Machine-learning estimates for real and hypothetical materials

Ba2SrGa (P4/mmm) / ML-r2SCAN / formation energy per atom -0.20 eV per atom
Rb3Ag2F6 (C2/c) / ML-r2SCAN / hole mass 7.7 m_e
Ag3Sc3ZrS8 (R-3m), Ag–Sc antisite pair, charge: 0 / ML-r2SCAN+rVV10 / antisite pair formation energy (nearby sites) 0.82 eV
Al15Ge16SbO48 (P312) / ML-HSE06 / total (electronic + ionic) dielectric constant 8.5
interface between Cu(111) and B-terminated ZrB2(0001) / ML-r2SCAN+rVV10 (remark: this method failed a lab check) / ideal work of separation (W_sep) 4.16 J m⁻²
TlBiZr2Se6 (R-3) / ML-r2SCAN / electronic part of the relative permittivity at the r²SCAN level 9.2
Lu3BiO3 (C2/m) / ML-r2SCAN / predicted band gap Eg 0.31 eV
glassy Ba25.5Mg10.9Ti6.8Hf2.3O54.5 / ML-r2SCAN+rVV10 (remark: a learned potential made the glass) / Young's modulus of elasticity 55 GPa
C5H11PN2F4 (P1) / ML-r2SCAN+rVV10 / electron effective mass 3.7 m_e
film of Li2AgSb(110) on AlGaAs2(100) [zincblende (110)] / ML-r2SCAN+rVV10 with HSE06 band edges / valence band offset (film relative to the substrate) 1.21 eV
RhFeBe2 (Fm-3m), (210) surface / ML-PBEsol / E_vac − EF 4.57 eV
film of Na2O(111) on InP(110), lattice match 3 / ML-r2SCAN+rVV10 with HSE06 band edges / valence band offset (film relative to the substrate) -0.10 eV
Ca2AgCrS4 (Fmm2), chromium-on-calcium antisite, at the allowed chemical potentials that minimize its formation energy / ML-r2SCAN with HSE06 band edges (remark: further charges may be stable) / defect formation energy with EF halfway between the VBM and CBM 0.86 eV
interface between Li(110) and corundum-structured Al2O3(01−12) / ML-r2SCAN+rVV10 with HSE06 band edges / Schottky barrier height for electrons 2.82 eV
KTaO3/AgTaO3 grown on GdScO3(001) / an ML model of a dielectric-dependent hybrid + spin-orbit coupling (remark: this method failed a lab check) / conduction band offset (second layer relative to the first layer) 0.16 eV
V2IF20 (P6_3mc) / ML-r2SCAN+rVV10 / elastic shear modulus 6.3 GPa
glassy In17.8W13.2Zn1.3O67.7 / ML-r2SCAN+rVV10 (remark: a learned potential made the glass) / density (d) 6.65 g/cc
amorphous SiO2/HfO2 with an oxide layer of 75% Ta and 25% Be / ML-r2SCAN (remark: a learned potential made the glass; this method failed a lab check; the HfO2 is largely crystalline) / threshold voltage shift -0.067 V
Ca3GeS4 (Fmm2) / ML-r2SCAN+rVV10 / predicted band gap Eg 1.57 eV
Ca18Sc5AlSi6N34 (Cmmm) / ML-r2SCAN / formation energy per atom -1.32 eV per atom
MgBeSiO4 (Cmcm) / ML-DD-r2SCANH / predicted band gap Eg 9.31 eV
V3Si/4H-SiC(0001) stack / ML-r2SCAN with HSE06 band edges (remark: this method failed a lab check) / Schottky barrier height for electrons 0.93 eV
Au(100)/monolayer Bi2Te3 junction / ML-r2SCAN+rVV10 / rigid work of separation 0.86 J m⁻²
Ra2OTe (P4/nmm), substitutional silicon on the tellurium site, at the allowed chemical potentials that minimize its formation energy / ML-r2SCAN+rVV10 with HSE06 band edges (remark: further charges may be stable) / defect formation energy with EF halfway between the VBM and CBM 2.32 eV